Estimates, from a fitted model

For each compound: ML-estimated static relative permittivity; ML-estimated average volume per atom [Å³/atom]; ML-estimated bulk modulus K [gigapascals]; ML-estimated band gap energy [electron volts]; ML-estimated electronic permittivity
SbAs3O9 10.0 13.84 43 4.1 3.4
Se₀.₉₅S₀.₀₅ 11.0 27.6 15 1.9 8
Cu₁.₈₇Ca₀.₁₃O 8.9 13.02 100 2.3 6.8
Pb₀.₂Sr₀.₈MnO₃ 36.1 11.99 140 1.8 6.1
PrTiSbO6 21.7 13.14 140 3.3 4.1
La₂Zr₂S₂O₅ (space group I4/mmm, #139) 24.9 17.31 120 3.1 5.1
YTaSiO₆ 18.5 12.18 150 4.7 3.8
ScBiFe₂O₆ (space group R3̄, #148) 37.6 11.83 150 1.8 6.0
La0.2Pr0.8N0.94 61 17.61 130 1.2 11
RbNa3HfO4 9.1 16.16 54 4.3 2.7
Cd3Cl7 7.5 25.4 21 5.8 3.2
Sr₃CoNb₂O₉ 31.9 12.77 150 2.4 4.6
H8Te10 13.8 22.5 12 1.4 8
Cs3PrMnBr8 8.4 36.2 17 4.1 3.2
In0.15Fe3.85P2O9 9.7 11.35 120 2.5 3.4
Os0.5Re0.5O2 17.9 10.75 280 0.45 12
Mg0.8Hg0.2SiN2 10.4 11.02 180 4.0 4.3
NiGa0.3B0.7O2 9.1 9.32 160 2.7 4.1
NbAg₂Cl₇ 8.8 24.2 20 2.5 4.1
Y4Br6O 10.2 27.4 31 1.1 6.1
LiTa₀.₄₆V₀.₅₄O₃ 20.2 11.15 76 3.2 4.3
Ba₃Ta₂ZnSe₉ 25.5 27.3 46 1.2 7.7
Yb₂Zn₃O₇ 14.2 12.31 150 3.4 4.1
CaYb2CuO5 17.4 12.22 120 2.8 4.5